{"compound": "P4/mmm TiAlN2(001) [rock salt (100)]/Fm-3m MgSe(100) stack", "method": "ML-r2SCAN+rVV10", "remark": "this method failed a lab check", "work of interfacial separation [J/m²]": 0.82}
{"compound": "SnTa gate on a-ZrO2", "method": "ML-r2SCAN", "remark": "a learned potential made the glass", "unrelaxed work of separation [J/m²]": 0.59}